ML-r2SCAN with HSE06 band edges gives As substituting for Se (As(Se)) in CdCu2GeSe4 (space group I-42m, #121) (Δμ at the growth limit of lowest defect ΔH_f) (remark: further charges may be stable) a ΔH_f (E_F = E_VBM + E_g/2) of 0.98 eV. ML-r²SCAN gives BLiO4V (001) (space group Imma, #74) a VBM depth below vacuum of 5.17 eV. ML-r2SCAN with HSE06 band edges gives TiNi2Ga deposited on β-Ga2O3 (100) (remark: this method failed a lab check) a Φ_Bn of 0.15 eV. ML-r2SCAN+rVV10 gives glassy Si0.6Sn0.4O2 (remark: a learned potential made the glass) an elastic modulus (E) of 73 GPa. ML-r2SCAN with HSE06 band edges gives N substituting for O (N(O)) in Li3O6SbZn2 (space group C2/m, #12) (remark: further charges may be stable) an E(0/-) - E_VBM of 1.99 eV. ML-r²SCAN predicts that a neutral Cu vacancy (V(Cu)) in CuNaO3SSr2 (space group P4/nmm, #129) (Cu-rich chemical potentials) has a defect formation energy of 1.86 eV. ML-r²SCAN predicts that F8Na2SrZr (space group I-4, #82) has a formation energy of -3.78 eV atom⁻¹. ML-r²SCAN gives YZrZn (space group Cmcm) a predicted energy gap of 0.00 eV. ML-r2SCAN with HSE06 band edges gives an O vacancy (V(O)) in BeLaMgO6Ta (space group Pc, #7) (Δμ at the growth limit of lowest defect ΔH_f) (remark: further charges may be stable) a ΔH_f (E_F = E_VBM + E_g/2) of -0.39 eV. ML-r²SCAN predicts that AgAl4Ba6Ga3N4Sr2 (space group P3m1, #156) has a Drude plasma frequency of 2.14 eV. ML-r²SCAN predicts that a ZnIr/amorphous Al2O3 gate stack, with 7 interfacial O atoms per nm² (remark: a learned potential made the glass; this method failed a lab check) has an effective metal work function of 5.36 eV. ML-r2SCAN, from the Fermi surface predicts that Al8HfMn4 (space group I4/mmm, #139) has a ⟨ω_p⟩ of 2.96 eV. ML-r²SCAN gives CdF4Ra (space group P2_1/m, #11) a total (electronic + ionic) dielectric constant of 10.4. an ML model of the study of a defect (r2SCAN, against HSE06's band edges) gives an O interstitial (O(i)) in AlAs2Sb (space group Pnma, #62) (remark: further charges may be stable) an energy of formation of the defect with the Fermi energy at the gap centre, in the growth limit that favours it of 2.49 eV. ML-r2SCAN, from the Fermi surface gives Hg3InRa3 (space group I4mm, #107) a ⟨ω_p⟩ of 2.57 eV. ML-r²SCAN predicts that LaCe2Si2 (space group P-4m2) has a Drude plasma frequency of 1.46 eV. ML-r2SCAN with HSE06 band edges gives interstitial N in Al21Si3N25 (space group Fddd) (remark: further charges may be stable) an E(0/-) - E_VBM of 2.30 eV. ML-r2SCAN+rVV10 predicts that glassy B43Al29H28 (mass density 2.170 g cm⁻³) (remark: a learned potential made the glass) has an elastic modulus (E) of 156 GPa. ML-HSE predicts that As8F6GeO12Ra (space group P2/m, #10) has a high-frequency relative permittivity of 2.84. ML-GGA-PBEsol predicts that Be2Co4Mo3N2W3 (space group F-43m, #216) has a formation energy of -0.38 eV atom⁻¹. ML-r2SCAN+rVV10 predicts that the Ni (111)–YAlO3 (010) (orthorhombic perovskite type) interface (remark: this method failed a lab check) has a W_sep of 2.14 J/m^2. ML-HSE predicts that SrGa4O7 (space group Pmn21) has a high-frequency relative permittivity of 3.01. ML-r2SCAN+rVV10 with HSE06 band edges predicts that a film of NbSe2 (0001) on BaZrN2 (001), lattice match 2 (remark: this method failed a lab check) has a Φ_Bn of 1.59 eV. ML-HSE gives glassy Te69S20Ge11 (remark: a learned potential made the glass) a predicted band gap excluding tail states of 1.39 eV. ML-r²SCAN predicts that a neutral Se vacancy (V(Se)) in Pt10SSeY6 (space group P222_1, #17) (Se-rich chemical potentials) has a defect formation energy of 2.35 eV. ML-r²SCAN gives ordered CaIn0.2Ga0.8 (space group P4/mmm, #123) a formation energy of -0.48 eV atom⁻¹. ML-r2SCAN+rVV10 predicts that Ce3LaRb4S8 (10-17) (space group R-3m, #166) has a VBM depth below vacuum of 2.31 eV. ML-HSE06 + spin-orbit coupling gives the Hg0.5625Zn0.4375S0.5Se0.5–Hg0.5Zn0.5S heterointerface, coherently strained to (001)-oriented GaAs (remark: this method failed a lab check) an E_c(Hg0.5Zn0.5S) - E_c(Hg0.5625Zn0.4375S0.5Se0.5) of 0.21 eV. ML-r2SCANh predicts that CaO3Sn (space group I4/mcm, #140) has a predicted energy gap of 3.98 eV. ML-r2SCAN+rVV10 gives Ag3Br2Se6Zr (space group C2/m, #12) a predicted energy gap of 0.00 eV. ML-r²SCAN predicts that Hf3Ti3SbN3 (space group Fm-3m) has a resistivity ρ at 300 K of 77 μΩ cm. ML-r²SCAN predicts that Ni7Rh (110) (space group Fm-3m, #225) has a surface energy σ of 2.46 J/m^2.